These calculated values have been blurred a little, so none is exact.

The approximate DFT (r2SCAN) result for the vacancy formation energy of diffusion of the $\mathrm{Ag_{Ni}}$-$\mathrm{V_{Ni}}$ complex in fcc nickel is 0.97 eV.
System: diffusion of the $\mathrm{Mo_{Ir}}$-$\mathrm{V_{Ir}}$ complex in fcc iridium; functional: approximate DFT (r2SCAN); vacancy formation energy: about 1.24 eV.
Estimated binding energy (positive if they attract) (Si_In(+1) + v_In(+1) → Si_In–v_In(+2)) for a silicon–vacancy defect pair ($\mathrm{Si_{In}}$–$\mathrm{V_{In}}$) in cubic diindium trioxide (remark: the host may rearrange around Si_In–v_In(+2); the host may rearrange around v_In(+1)) (approximate DFT (r2SCAN)): about 1.14 eV.
Note that the approximate DFT (r2SCAN) segregation energy per defect for a Σ17(223) grain boundary in Ir with H at interstitial site 2, C at interstitial site 3, substitutional N at the loose site and substitutional P at the tight site is -0.86 eV.
For a carbon–vacancy defect pair ($\mathrm{C_{O}}$–$\mathrm{V_{O}}$) in monoclinic ordered Hf$_{0.5}$Zr$_{0.5}$O$_{2}$ (Pc, ordered alloy structure), we find the approximate DFT (r2SCAN) metastable transition level above valence band (+1/0) to be about 1.74 eV.
